Ga(010) on a scheelite-type SrMoO4(112) substrate / ML-r2SCAN+rVV10 with HSE06 band edges / Schottky barrier to the conduction band 0.9 eV
Ti4Mn3Al in P4/mmm, (212) surface / ML-r2SCAN / work function Φ 4.0 eV
HfZr2NiIr2Al3 in Amm2 / ML-r2SCAN / Drude plasma energy ħΩ_p 3.3 eV
Zr4Zn2Cu4N3 in Pmm2, neutral missing N atom, N-rich / ML-r2SCAN / formation energy 3.8 eV
27.9Al2O3-57.1MgO-8.2Ta2O5-6.8SiO2 glass (mol%) / an ML model of a learned potential / density 3.8 g/cc
Ba3EuH8 in P-6, at 300 K / ML-r2SCAN / lattice thermal conductivity κl in the absence of isotopic disorder 4 W/mK
BaCr2Te4 in Pmm2 / ML-r2SCAN / predicted E_gap 0.0 eV
K2PbO4 in Cc / ML-r2SCAN / compression modulus 31 GPa
SiAs in C2/m, C substituting for As, in the growth that favours it most / ML-r2SCAN+rVV10 with HSE06 band edges (remark: further charges may be stable) / defect formation energy with EF halfway between the VBM and CBM 1.9 eV
Ge27Sb11As14S48 glass / an ML model of a learned potential / density 3.7 g/cc
Ti3AlC2(0001) contact on GeSe(100) / ML-r2SCAN+rVV10 with HSE06 band edges (remark: this method failed a lab check) / Schottky barrier to the conduction band 0.2 eV
Hg0.25Mg0.75Se/In0.5Al0.4375Ga0.0625As0.4375Sb0.5625 on AlSb(001) / ML-HSE06+SOC (remark: this method failed a lab check) / conduction band offset ΔEc (positive if lower in Hg0.25Mg0.75Se) 0.2 eV